Properties predicted by machine learning (not simulated directly)

ML-r²SCAN+rVV10 run on YB₆ (111) [Pm-3m]/Cu₂WS₄ (001) [I-42m] stack (remark: this method failed a lab check) finished: separation work = 0.40 J m⁻²
ML-r2SCAN meta-GGA run on magnesium tungstate (Cmmm), (010) face finished: valence band maximum below the vacuum level = 7.18 eV
ML-r²SCAN with HSE06 band edges run on barium hafnium oxide (Ba₄Hf₃O₁₀) (I4/mmm), substitutional niobium on the hafnium site (remark: further charges may be stable) finished: charge-state transition level (0/−) referenced to the VBM = 4.47 eV
ML-r²SCAN+rVV10 run on amorphous Te17Zn10Ag70S3 (remark: a learned potential made the glass) finished: dens. = 8.41 g/cc
ML-r²SCAN+rVV10 run on C (0001) [P6₃/mmc]/ZnO (11-20) [P6₃mc] stack (remark: this method failed a lab check) finished: separation work = 0.41 J m⁻²
ML-r2SCAN meta-GGA run on zinc (P6₃/mmc), Cu as a dilute alloying solute finished: E_sol relative to the pure solute element = 0.15 eV
ML-HSE06 hybrid DFT run on Ag5H5C4N2O4 (R-3m) finished: estimated bandgap energy = 2.88 eV
ML-r²SCAN+rVV10 run on Ag₂MgGeS₄ (I-4) finished: direction-averaged phonon thermal conductivity of the isotopically pure crystal at 300 K from the Boltzmann transport equation with r2SCAN = 0.61 W/(m K)
ML-r2SCAN meta-GGA run on Cs₃IO₅ (P4/nmm), (100) face finished: valence band maximum below the vacuum level = 3.95 eV
ML-r²SCAN+U run on cesium manganese fluoride (Cs₂MnF₅) (P4/mmm) finished: hole effective mass = 3.9 m0
ML-r2SCAN meta-GGA run on Sc-Nb-Ni-Sn compound ScNbNi₂Sn₂ (Pmn2₁) finished: G-modulus = 75 GPa
ML-r²SCAN+rVV10 run on amorphous As21Si18Ge6Se55 (remark: a learned potential made the glass) finished: dens. = 3.79 g/cc
ML-r2SCAN meta-GGA run on tantalum (Im-3m), Pd as a dilute alloying solute finished: E_sol relative to the pure solute element = -0.74 eV
ML-r²SCAN+rVV10 with HSE06 band edges run on Pm-3m VIr3(111) on Fm-3m SrO(100) (remark: this method failed a lab check) finished: n-SBH = 1.77 eV
ML-r2SCAN meta-GGA run on ZrSi₂/ZnO (0001) metal-semiconductor junction finished: specific interfacial energy = -3.00 J m⁻²
ML-r2SCAN meta-GGA run on Sc₃Te₄WTc₄Ru₄ (Fm-3m), (111) face finished: E_surf = 1.51 J m⁻²